Machine-learning estimates, not calculations

We ran ML-predicted r2SCAN+rVV10 on I4/mcm Mo2B(101) on I4/mmm In(101) and found that its separation work is 2.8 J m-2. When tetragonal Ir₃Si(101)/cubic MgPd(110) is calculated with ML-predicted r2SCAN+rVV10, the separation work is 3.6 J m-2. We ran ML-predicted r2SCAN+rVV10 on cubic Pt(111)/rhombohedral NiTiO₃(0001) (remark: this method failed a lab check: work of separation) and found that its separation work is 1.7 J m-2. When TiSi₂(010) (Cmcm)/tetragonal TaP(001) is calculated with ML-predicted r2SCAN+rVV10, the separation work is 4.5 J m-2. When tetragonal HfH₂(101)/orthorhombic CaBr₂(100) is calculated with ML-predicted r2SCAN+rVV10 (remark: this method failed a lab check: work of separation), the separation work is 0.2 J m-2. When orthorhombic Sr₂GeSe₄(010)/orthorhombic CsCuO(100) is calculated with ML-predicted r2SCAN+rVV10, the separation work is 0.7 J m-2. When SiO₂(101) (I-42d)/orthorhombic FeSe₂(001) is calculated with ML-predicted r2SCAN+rVV10, the separation work is 1.4 J m-2. We ran ML-predicted r2SCAN+rVV10 on cubic ScSb(100)/hexagonal CdS(10-10) (remark: this method failed a lab check: work of separation) and found that its separation work is 0.7 J m-2. When monoclinic Ba₂TiO₄(10-1)/monoclinic Ga₂Se₃(010) is calculated with ML-predicted r2SCAN+rVV10, the separation work is 1.2 J m-2. We ran ML-predicted r2SCAN+rVV10 on Fd-3m ZrW2(100) on I4/mcm Ta2B(001) and found that its separation work is 5.1 J m-2. We ran ML-predicted r2SCAN+rVV10 on tetragonal ScVO₄(101)/cubic Li₂S(110) and found that its separation work is 0.9 J m-2. We ran ML-predicted r2SCAN+rVV10 on FeSi-type RhSi(001) with a CuZn(110) overlayer (remark: this method has passed no lab check, and failed one on pairs that react) and found that its ideal work of separation (W_sep) is 2.6 J m-2. When orthorhombic Fe₃C(010)/hexagonal Ti₂AlC(0001) is calculated with ML-predicted r2SCAN+rVV10, the separation work is 4.4 J m-2. We ran ML-predicted r2SCAN+rVV10 on cubic Ni₃Si(110)/cubic TiIr₃(110) and found that its separation work is 5.5 J m-2. We ran ML-predicted r2SCAN+rVV10 on cubic Ta(110)/orthorhombic Ge₂ON₂(110) (remark: this method failed a lab check: work of separation) and found that its separation work is 2.9 J m-2. We ran ML-predicted r2SCAN+rVV10 on cubic Mo₃Si(110)/cubic Al(111) and found that its separation work is 4.6 J m-2. When P63/mmc Hf2S(0001) on P21/c Bi2O3(010) is calculated with ML-predicted r2SCAN+rVV10 (remark: this method failed a lab check: work of separation), the separation work is 2.9 J m-2. We ran ML-predicted r2SCAN+rVV10 on tetragonal RuO₂(101)/cubic CuAu₃(100) and found that its separation work is 1.7 J m-2. We ran ML-predicted r2SCAN+rVV10 on cubic perovskite-type KTaO₃(110) with an In(101) overlayer (remark: this method failed a lab check: a work of adhesion's change between two substrates) and found that its ideal work of separation (W_sep) is 0.6 J m-2. When Cmcm TiSi2(021) on Pm-3m PrCd(110) is calculated with ML-predicted r2SCAN+rVV10, the separation work is 2.3 J m-2. When cubic Nb₃Sn(100)/cubic Cu₃Au(100) is calculated with ML-predicted r2SCAN+rVV10, the separation work is 3.6 J m-2. We ran ML-predicted r2SCAN+rVV10 on P63/mmc Co(0001) on Pbcn FeAl3Si2(001) and found that its separation work is 3.7 J m-2. We ran ML-predicted r2SCAN+rVV10 on cubic ZrRh₃(100)/rhombohedral KErTe₂(0001) (remark: this method failed a lab check: work of separation) and found that its separation work is 0.5 J m-2. When andalusite-type Al₂SiO₅(001) with a Pd(001) overlayer is calculated with ML-predicted r2SCAN+rVV10 (remark: this method failed a lab check: a work of adhesion's change between two substrates), the ideal work of separation (W_sep) is 1 J m-2. We ran ML-predicted r2SCAN+rVV10 on V-terminated A15-type V₃Si(111) with a W(110) overlayer (remark: this method has passed no lab check, and failed one on pairs that react) and found that its ideal work of separation (W_sep) is 5.1 J m-2. We ran ML-predicted r2SCAN+rVV10 on orthorhombic Y₄C₅(100)/cubic Pb(111) and found that its separation work is 1.2 J m-2. We ran ML-predicted r2SCAN+rVV10 on Pm-3m YbHg(110) on C2/m Ga4GeO8(20-1) (remark: this method failed a lab check: work of separation) and found that its separation work is 1.4 J m-2. We ran ML-predicted r2SCAN+rVV10 on cubic NdHg(111)/tetragonal Pa(110) and found that its separation work is 2.6 J m-2. When hexagonal WS₂(0001)/cubic YNiSb(110) is calculated with ML-predicted r2SCAN+rVV10, the separation work is 0.7 J m-2. We ran ML-predicted r2SCAN+rVV10 on hexagonal Ru(10-11)/cubic Co(100) and found that its separation work is 4.8 J m-2. When P-3m1 HfTe2(0001) on P63/m Nb3Se4(11-20) is calculated with ML-predicted r2SCAN+rVV10, the separation work is 0.3 J m-2. When P-3m1 Sc2C(10-10) on Cm AlGa3N4(010) [wurtzite (11-20)] is calculated with ML-predicted r2SCAN+rVV10 (remark: this method failed a lab check: work of separation), the separation work is 2.6 J m-2.